Estimates, from a fitted model

# ML-estimated Debye temperature [K]; ML-estimated enthalpy of formation ΔH_f [eV/atom]; ML-estimated room-temperature thermal conductivity [W/(cm K)]
Ge0.94Fe0.06Te | 220 -0.18 0.0159
Cu4DySn | 300 -0.33 0.256
Mn0.88Rh2.01Sb0.25Ge0.75 | 300 -0.54 0.107
Sr2MnZn2As1.92P0.08O2 | 250 -1.56 0.0201
Ti0.4Nb0.6O2 | 610 -2.98 0.0263
LaMn4P12 | 640 -0.54 0.067
MnIO2 | 230 -1.31 0.0235
CoCrFeSn [Fm-3m, #225] | 300 0.00 0.057
Co4KSb4Ti2 | 280 -0.41 0.0364
AlSr | 270 -0.24 0.069
Mn2NRe | 410 -0.26 0.151
Bi2Pd0.9Rh0.1Pt | 160 -0.33 0.217
Ba0.53Sr0.47Pb3 [P63/mmc] | 130 -0.44 0.099
Nd3.92La0.08Mn2Cd0.97Si4 | 300 -0.69 0.0181
BaCu2N4Sr4 | 280 -0.66 0.0159
AlBRe | 550 -0.43 0.315
Ag8SnTe6 | 140 -0.17 0.00268
LaAl4Ge2Rh | 370 -0.67 0.156
Pt3SbSr | 180 -0.74 0.114
HgSm | 170 -0.60 0.131
MnNi2O2Sr2V2 | 310 -1.29 0.0258
Ba3Cu3KMg4O28P7 [P63mc, #186] | 440 -2.72 0.0267
Er0.94Pr0.06TlS2 | 210 -1.65 0.0110
La2O2W [P42/mnm, #136] | 290 -2.29 0.063
BiCaNa | 210 -0.80 0.0175
Cr1.1979Tm0.0121Te2 | 200 -0.39 0.0192
SrCu2As1.67P0.33 | 260 -0.61 0.133
PdPt3Sr | 250 -0.55 0.289
EuPd1.93Au0.07Si2 | 270 -0.85 0.194
Ce0.7Pr0.3B6 | 680 -0.54 0.443
N2Mo | 740 -0.25 0.56
AuEu4 | 130 -0.43 0.0104